Machine-learning estimates, not calculations

With surrogate DFT-HSE06, we obtain for a N–Y defect pair (N_O–Y_Hf) in ordered Hf₀.₅Zr₀.₅O₂ [Pc] (ordered mixed crystal) a binding energy of the complex (positive means attraction) for (N_O–Y_Hf)²⁻ from N_O⁻ + Y_Hf⁻ of -0.38 eV.
With ML-DFT-HSE06, we obtain for a C–Na defect pair (C_Si–Na_Si) in α-quartz silicon dioxide [P3₂21] a binding energy of the complex (positive means attraction) for (C_Si–Na_Si)³⁻ from C_Si⁰ + Na_Si³⁻ of 1.12 eV.
With ML-predicted DFT-HSE06, we obtain for a substitutional Al impurity paired with an interstitial vanadium atom in diamond cubic silicon [Fd3̄m] a binding energy of the complex (positive means attraction) for p-type limit, EF = Ev of 1.19 eV.
With surrogate DFT-HSE06, we obtain for Ga on Zr's site next to interstitial O in monoclinic ZrO2 [P21/c] a binding energy of the complex (positive means attraction) for neutral pair from neutral constituents of 1.12 eV.
Calculations on a Na–H defect pair (Na_La–Hᵢ) in hexagonal lanthanum(III) oxide with ML-DFT-HSE06 yield a binding energy of the complex (positive means attraction) for (Na_La–Hᵢ)⁺ from Na_La⁰ + Hᵢ⁺ of 0.59 eV.
With ML-estimated DFT-HSE06, we obtain for a Sb–Si defect pair (Sb_Ga–Si_Ga) in CuAu-type In₀.₅Ga₀.₅As (ordered mixed crystal) a binding energy of the complex (positive means attraction) for n-type limit, EF = Ec of -0.43 eV.
With estimated DFT-HSE06, we obtain for a Be–vacancy defect pair (Be_Al–V_Al) in alpha-aluminium oxide [R3̄c] a binding energy of the complex (positive means attraction) for (Be_Al–V_Al)⁻ from Be_Al⁻ + V_Al⁰ of 0.74 eV.
Calculations on Ca on Zn's site next to a vacancy of Zn in wurtzite ZnO [P63mc] with ML-DFT-HSE06 yield a binding energy of the complex (positive means attraction) for (Ca_Zn–V_Zn)⁰ from Ca_Zn⁰ + V_Zn⁰ of 0.41 eV.
With ML-DFT-HSE06, we obtain for an As–S defect pair (As_Hf–S_O) in monoclinic hafnium dioxide [P2₁/c] a binding energy of the complex (positive means attraction) for (As_Hf–S_O)³⁻ from As_Hf³⁻ + S_O⁰ of 1.33 eV.
With ML-DFT-HSE06, we obtain for a Cl–Cl defect pair (Cl_C–Clᵢ) in 4H-silicon carbide [P6₃mc] a binding energy of the complex (positive means attraction) for EF = Ev + Eg/2 of 0.76 eV.
Calculations on a C–Y defect pair (C_Ga–Y_Ga) in hexagonal gallium(III) nitride with ML-DFT-HSE06 yield a binding energy of the complex (positive means attraction) for (C_Ga–Y_Ga)²⁺ from C_Ga²⁺ + Y_Ga⁰ of 0.79 eV.
With ML-DFT-HSE06, we obtain for a Cl–K defect pair (Clᵢ–Kᵢ) in zinc-blende aluminum arsenide a binding energy of the complex (positive means attraction) for (Clᵢ–Kᵢ)⁰ from Clᵢ⁻ + Kᵢ⁺ of 0.69 eV.